Estimated by a model fitted to DFT

Task: estimate the surrogate r2SCAN+rVV10 result for Cc Cu2SiSe3(010) on P-4m2 Si3Ge(112) [diamond structure (110)].
Answer: interfacial work of separation 2.01 J/m^2

Q: What does surrogate r2SCAN+rVV10 give for hexagonal Si₃N₄(101̄0)/AgI(110)?
A: The interfacial work of separation is 0.67 J/m^2.

Q: What does surrogate r2SCAN+rVV10 give for PtSn(101̄0)/ScPt(110)?
A: The interfacial work of separation is 2.28 J/m^2.

Task: estimate the surrogate r2SCAN+rVV10 result for the Y(0001)–PbWO₄(001) interface (remark: this method failed a lab check: a work of adhesion's change between two substrates).
Answer: interfacial work of separation 2.09 J/m^2

Task: estimate the surrogate r2SCAN+rVV10 result for LiB₃O₅(100)/Xe(110).
Answer: interfacial work of separation 0.19 J/m^2

Task: estimate the surrogate r2SCAN+rVV10 result for FeNi₃(111)/Be(0001).
Answer: interfacial work of separation 4.49 J/m^2

Q: What does surrogate r2SCAN+rVV10 give for Tl(0001)/Co₂Si(100)?
A: The interfacial work of separation is 2.22 J/m^2.

Q: What does surrogate r2SCAN+rVV10 give for V₂MoO₈(010)/Th₂N₂Te(101)?
A: The interfacial work of separation is 1.9 J/m^2.

Task: estimate the surrogate r2SCAN+rVV10 result for GaAs(111)B/La₂O₂Te(101).
Answer: interfacial work of separation 1.13 J/m^2

Q: What does surrogate r2SCAN+rVV10 give for W₂B(211)/LaOCl(001) (remark: this method failed a lab check: work of separation)?
A: The interfacial work of separation is 0.71 J/m^2.

Task: estimate the surrogate r2SCAN+rVV10 result for Hf₅Al₃N(101̄0)/Zr₅Si₃(101̄0).
Answer: interfacial work of separation 4.19 J/m^2

Task: estimate the surrogate r2SCAN+rVV10 result for P21/m Ta2Se3(10-1) on Fm-3m Ir2P(111).
Answer: interfacial work of separation 1.24 J/m^2

Task: estimate the surrogate r2SCAN+rVV10 result for Ir₂P(111)/CaTi₂O₄(001).
Answer: interfacial work of separation 1.88 J/m^2

Q: What does surrogate r2SCAN+rVV10 give for WC(112̄0)/SrSb₂O₆(101̄1) (remark: this method failed a lab check: work of separation)?
A: The interfacial work of separation is 2.75 J/m^2.

Task: estimate the surrogate r2SCAN+rVV10 result for HfIr₃(111)/RhF₃(011̄2) (remark: this method failed a lab check: work of separation).
Answer: interfacial work of separation 2.25 J/m^2

Task: estimate the surrogate r2SCAN+rVV10 result for P-31m Ta2N(11-2-1) on P4/mmm MnPt(101).
Answer: interfacial work of separation 3.71 J/m^2

Task: estimate the surrogate r2SCAN+rVV10 result for LaZn(110)/B(011̄2) (remark: this method failed a lab check: work of separation).
Answer: interfacial work of separation 3.27 J/m^2

Task: estimate the surrogate r2SCAN+rVV10 result for NaBr(100)/BaMg₂Sb₂(0001).
Answer: interfacial work of separation 0.43 J/m^2

Task: estimate the surrogate r2SCAN+rVV10 result for Pm-3n Mo3Ga(110) on Fddd Sc2Te3(001) (remark: this method failed a lab check: work of separation).
Answer: interfacial work of separation 1.88 J/m^2

Q: What does surrogate r2SCAN+rVV10 give for ZnTe(110)/Ge₃N₄(101̄0)?
A: The interfacial work of separation is 1.41 J/m^2.

Task: estimate the surrogate r2SCAN+rVV10 result for hexagonal YSi₂(112̄0)/CaAgAs(0001) (remark: this method failed a lab check: work of separation).
Answer: interfacial work of separation 0.82 J/m^2

Q: What does surrogate r2SCAN+rVV10 give for Mg(101̄0)/DyH₂(111)?
A: The interfacial work of separation is 1.06 J/m^2.

Task: estimate the surrogate r2SCAN+rVV10 result for NaAlF₄(010)/Lu₂O₃(110).
Answer: interfacial work of separation 1.28 J/m^2

Q: What does surrogate r2SCAN+rVV10 give for the Ce(001)–Mo-terminated Mo₃Si(110) interface (remark: this method has passed no lab check, and failed one on pairs that react)?
A: The interfacial work of separation is 3.86 J/m^2.

Task: estimate the surrogate r2SCAN+rVV10 result for RuAl(100)/Hf₂S(0001).
Answer: interfacial work of separation 6.29 J/m^2

Q: What does surrogate r2SCAN+rVV10 give for FePt(001)/MnAl(001)?
A: The interfacial work of separation is 6 J/m^2.

Task: estimate the surrogate r2SCAN+rVV10 result for P6/mmm YB2(10-11) on P63/mmc MoTe2(0001) (remark: this method failed a lab check: work of separation).
Answer: interfacial work of separation 0.83 J/m^2

Task: estimate the surrogate r2SCAN+rVV10 result for Pt₂B(0001)/NbPd₃(001).
Answer: interfacial work of separation 4.57 J/m^2

Q: What does surrogate r2SCAN+rVV10 give for Pm-3m AuZn(111) on P63/mmc Al5C3N(0001) (remark: this method failed a lab check: work of separation)?
A: The interfacial work of separation is 1.28 J/m^2.

Q: What does surrogate r2SCAN+rVV10 give for TaN(112̄0) [P6̄2m]/Sr₂TiO₄(001) (remark: this method failed a lab check: work of separation)?
A: The interfacial work of separation is 0.8 J/m^2.

Q: What does surrogate r2SCAN+rVV10 give for Ti₃AlN(100)/K₂Te(110) (remark: this method failed a lab check: work of separation)?
A: The interfacial work of separation is 0.76 J/m^2.

Task: estimate the surrogate r2SCAN+rVV10 result for PrPt₂(110)/ZrRh₃(110).
Answer: interfacial work of separation 4.22 J/m^2